Values estimated by a neural network for materials that may not exist (not calculations):

ML-HSE predicts that Mg3La2N4 (space group #164) has a static k value of 39.3. ML-r²SCAN predicts that Sc3HO2S2 (space group #156) has a static k value of 17.8. ML-r²SCAN gives Cs2RbGaF6 (space group Fm-3m) a static k value of 7.1. ML-r2SCANh gives LaNdY6O12 (space group #146) a static k value of 14.2. ML-r2SCAN and r2SCAN+rVV10 predicts that CsHgH2CN5Cl3 (space group #1) has a static k value of 6.7. ML-r2SCAN and r2SCAN+rVV10 gives GeSe3S (space group Ama2) a static k value of 7.2. ML-r²SCAN gives YScO3 (yttrium scandate) (space group #167) a static k value of 36.1. ML-HSE gives Gd2TeZrO6 (space group R3) a static k value of 20.0. ML-HSE predicts that SrGe2O5 (space group #25) has a static k value of 12.4. ML-r²SCAN predicts that BaY2O4 (space group Fd-3m) has a static k value of 14.5. ML-r²SCAN predicts that Ca2SnO4 (space group Pccn) has a static k value of 11.1. ML-r2SCANh predicts that Y2TaAsO8 (space group #15) has a static k value of 16.5. ML-r2SCAN+U and HSE06 gives CaFe3Te4 (space group #8) a static k value of 10.3. ML-r2SCAN and HSE06 predicts that Rb4CuGe2O7 (space group #2) has a static k value of 7.0. ML-r2SCAN and r2SCAN+rVV10 gives ZnAlGaTe3S (space group P1) a static k value of 10.2. ML-r²SCAN gives LaOH (space group P-6m2) a static k value of 16.9. ML-r²SCAN predicts that Bi2GeO4(CO3) (space group #2) has a static k value of 25.8. ML-r2SCAN and r2SCAN+rVV10 predicts that MgAl4Cr2S10 (space group P2/c) has a static k value of 10.9. ML-r²SCAN predicts that YZr2TaO8 (space group #2) has a static k value of 23.3. ML-r²SCAN gives PuSi2PbO7 (space group #71) a static k value of 18.2. ML-r2SCANh predicts that ScAl5C4O (space group #160) has a static k value of 16.8. ML-r2SCAN and r2SCAN+rVV10 predicts that GaGe2As (space group #122) has a static k value of 16.8. ML-r2SCAN and r2SCAN+rVV10 gives Mg3Be6Zn4Cd5Hg2S20 (space group P-42m) a static k value of 9.3. ML-r²SCAN gives CdSnGeO5 (space group #15) a static k value of 13.9.